Surrogate-model predictions

Ta5N6(0001) [P6_3/mcm]/SrPd5(0001) [P6/mmm]
functional: ML-estimated r2SCAN+rVV10
work of separation: 3.5 J/m²

CaSnO3(001) [Pnma]/CuInSe2(110) [I-42d]
functional: ML-estimated r2SCAN+rVV10
work of separation: 1.2 J/m²

CuAl2(110) [I4/mcm]/CaCd2Sb2(0001) [P-3m1]
functional: ML-estimated r2SCAN+rVV10
remark: this method failed a lab check: work of separation
work of separation: 1.5 J/m²

P63/mmc Sr(0001) on Fddd Ag2SO4(001)
functional: ML-estimated r2SCAN+rVV10
remark: this method failed a lab check: work of separation
work of separation: 1.8 J/m²

Ru5Si3(100) [Pbam]/Ag3Sn(001) [Pmmn]
functional: ML-estimated r2SCAN+rVV10
work of separation: 2.8 J/m²

Pd20Te7(11-20) [R-3]/La2O3(0001) [P-3m1]
functional: ML-estimated r2SCAN+rVV10
remark: this method failed a lab check: work of separation
work of separation: 0.8 J/m²

R-3m Bi4Se3(0001) on P63/mmc Tc(0001)
functional: ML-estimated r2SCAN+rVV10
work of separation: 2.1 J/m²

In(101) [I4/mmm]/SnS(100) [Pnma]
functional: ML-estimated r2SCAN+rVV10
remark: this method failed a lab check: work of separation
work of separation: 0.5 J/m²

NbGa3(101) [I4/mmm]/Ta(100) [Im-3m]
functional: ML-estimated r2SCAN+rVV10
work of separation: 4.1 J/m²

MgAg(100) [Pm-3m]/In2Si2O7(010) [C2/m]
functional: ML-estimated r2SCAN+rVV10
remark: this method failed a lab check: work of separation
work of separation: 2.5 J/m²

Fm-3m Ni(110) on P-62m SrP(10-10)
functional: ML-estimated r2SCAN+rVV10
remark: this method failed a lab check: work of separation
work of separation: 2.6 J/m²

Ir(111) [Fm-3m]/SnSe(100) [Pnma]
functional: ML-estimated r2SCAN+rVV10
remark: this method failed a lab check: work of separation
work of separation: 1.7 J/m²

ZrTe2(0001) [P-3m1]/W2C(101) [Pbcn]
functional: ML-estimated r2SCAN+rVV10
work of separation: 1.8 J/m²

SrPd5(10-10) [P6/mmm]/Al2O3(100) [C2/m]
functional: ML-estimated r2SCAN+rVV10
remark: this method failed a lab check: work of separation
work of separation: 0.9 J/m²

B6P(10-11) [R-3m]/TmNiSb(100) [F-43m]
functional: ML-estimated r2SCAN+rVV10
work of separation: 2.6 J/m²

Rb2S(110) [Fm-3m]/GaN(110) [F-43m]
functional: ML-estimated r2SCAN+rVV10
work of separation: 0.9 J/m²